Neural-network predictions for real and hypothetical materials (not calculations).

LiAlNH (space group R3̄m), temperature: 300 | ML-DFT-r2SCAN | direction-averaged phonon thermal conductivity of the isotopically pure crystal at 300 K from the Boltzmann transport equation with r2SCAN 18.9 W/m·K
ZnMoO3F2 (space group P21/m), at 300 K | ML-DFT-r2SCAN | isotopically pure lattice thermal conductivity 2.28 W/m·K